Estimated by a model fitted to DFT

crystal, space group, case, theory, result
C, Fd-3m, Be on C's site next to In on C's site, surrogate HSE, association energy (energy released on pairing) for Be_C^{-} + In_C^{-} ⇌ (Be_C-In_C)^{2-} 1.19 eV
4H-silicon carbide, -, defect pair of an As dopant on a Si site and a Ga dopant on a C site (As_Si–Ga_C), ML-estimated HSE, association energy (energy released on pairing) for neutral defects 3.04 eV
β-Si3N4, P63/m, Hf on Si's site next to a vacancy of Si, surrogate HSE, association energy (energy released on pairing) for Hf_Si^{0} + V_Si^{2-} ⇌ (Hf_Si-V_Si)^{2-} 1.35 eV
hexagonal La2O3, P-3m1, Y on La's site next to interstitial F, ML-predicted HSE, association energy (energy released on pairing) for Y_La^{0} + F_i^{0} ⇌ (Y_La-F_i)^{0} 0.19 eV
cuprite (cuprous oxide), -, defect pair of a Cl dopant on an O site and a Sn dopant on a Cu site (Cl_O–Sn_Cu), ML-estimated HSE, association energy (energy released on pairing) for neutral defects 1.3 eV
monoclinic zirconia, "P2_1/c, #14", defect pair of a F dopant on an O site and the O self-interstitial (F_O–O_i), estimated HSE, association energy (energy released on pairing) for Fermi energy at mid-gap 1.12 eV
aluminum nitride (AlN), -, defect pair of a Br dopant on a N site and a S dopant on a N site (Br_N–S_N), surrogate HSE, association energy (energy released on pairing) for Br_N^{2+} + S_N^{+} ⇌ (Br_N-S_N)^{3+} -0.89 eV
tetragonal strontium titanate, -, defect pair of a Hf dopant on a Sr site and a Zn dopant on a Ti site (Hf_Sr–Zn_Ti), ML-estimated HSE, association energy (energy released on pairing) for Hf_Sr^{2+} + Zn_Ti^{2-} ⇌ (Hf_Sr-Zn_Ti)^{0} 0.29 eV
2H-molybdenum disulfide, -, defect pair of a Hf dopant on a Mo site and the Fe interstitial (Hf_Mo–Fe_i), surrogate HSE, association energy (energy released on pairing) for Hf_Mo^{-} + Fe_i^{2+} ⇌ (Hf_Mo-Fe_i)^{+} 1.31 eV
orthorhombic disilicon dinitride oxide (Si2N2O), "Cmc2_1, #36", defect pair of a Cl dopant on a N site and a vacancy on the N sublattice (Cl_N–V_N), ML-estimated HSE, association energy (energy released on pairing) for neutral defects 1.99 eV
diamond cubic Si, Fd-3m, interstitial Co next to interstitial F, surrogate HSE, association energy (energy released on pairing) for Fermi energy at the conduction band edge 0.89 eV
anatase titanium dioxide, "I4_1/amd, #141", defect pair of a W dopant on a Ti site and a Zn dopant on a Ti site (W_Ti–Zn_Ti), ML-estimated HSE, association energy (energy released on pairing) for W_Ti^{+} + Zn_Ti^{2-} ⇌ (W_Ti-Zn_Ti)^{-} 0.31 eV
theta-alumina, -, defect pair of a Br dopant on an O site and a Cu dopant on an Al site (Br_O–Cu_Al), ML-HSE, association energy (energy released on pairing) for neutral defects 6.37 eV
ferroelectric orthorhombic hafnium oxide, -, defect pair of a C dopant on an O site and the Cu interstitial (C_O–Cu_i), estimated HSE, association energy (energy released on pairing) for Fermi energy at the conduction band edge 0.31 eV
wurtzite GaN, P63mc, F on N's site next to S on N's site, ML-predicted HSE, association energy (energy released on pairing) for Fermi energy at the valence band edge -0.79 eV
BN, F-43m, Ba on B's site next to Sr on B's site, surrogate HSE, association energy (energy released on pairing) for Ba_B^{-} + Sr_B^{-} ⇌ (Ba_B-Sr_B)^{2-} 0.07 eV
germanium (Ge), -, defect pair of substitutional Sb and the K interstitial (Sb_Ge–K_i), ML-estimated HSE, association energy (energy released on pairing) for Sb_Ge^{+} + K_i^{+} ⇌ (Sb_Ge-K_i)^{2+} -0.25 eV
monoclinic ordered Hf0.5Zr0.5O2, "Pc, #7", "defect pair of a B dopant on a Hf site and a N dopant on an O site (B_Hf–N_O), atomically ordered alloy", ML-predicted HSE, association energy (energy released on pairing) for neutral defects 2.19 eV
tungstenite (tungsten disulfide), "P6_3/mmc, #194", defect pair of a C dopant on a S site and the Be interstitial (C_S–Be_i), surrogate HSE, association energy (energy released on pairing) for C_S^{-} + Be_i^{+} ⇌ (C_S-Be_i)^{0} 3.32 eV
alpha-quartz SiO2, P3221, F on O's site next to interstitial O, ML-estimated HSE, association energy (energy released on pairing) for neutral defects 4.67 eV
InGaZnO4, P2/m, "N on O's site next to Si on Zn's site, an ordered alloy", estimated HSE, association energy (energy released on pairing) for N_O^{2+} + Si_Zn^{2+} ⇌ (N_O-Si_Zn)^{4+} -0.96 eV
HfSiO4, I41/amd, Na on Hf's site next to interstitial Cl, ML-estimated HSE, association energy (energy released on pairing) for Fermi energy at the conduction band edge -0.65 eV
magnesium oxide (MgO), -, defect pair of a Ge dopant on a Mg site and a N dopant on an O site (Ge_Mg–N_O), ML-HSE, association energy (energy released on pairing) for Fermi energy at the conduction band edge -0.08 eV
zinc-blende GaAs, F-43m, Cd on Ga's site next to S on As's site, ML-HSE, association energy (energy released on pairing) for Fermi energy at mid-gap 0.65 eV